Q: What does ML-r2SCAN+D3 give for amorphous Ge14Sb5Te71Se10 (remark: a learned potential made the glass)?
A: The estimated electronic band gap ignoring tail states is 0.98 eV.

Task: estimate the ML-DFT-r2SCAN result for melt-quenched amorphous Y2O3/Sc2O3-doped SiO2 (4.3 mol% Y2O3 and 3.2 mol% Sc2O3) (remark: a learned potential made the glass).
Answer: estimated band gap (tail states included) 4.83 eV

Q: What does ML-DFT-r2SCAN give for melt-quenched amorphous MgO/Al2O3-doped SiO2 (10.2 mol% MgO and 2 mol% Al2O3) (remark: a learned potential made the glass)?
A: The estimated band gap (tail states included) is 4.79 eV.

Q: What does ML-r2SCAN+D3 give for melt-quenched amorphous S61Ge21Se18 (remark: a learned potential made the glass)?
A: The estimated electronic band gap ignoring tail states is 2.24 eV.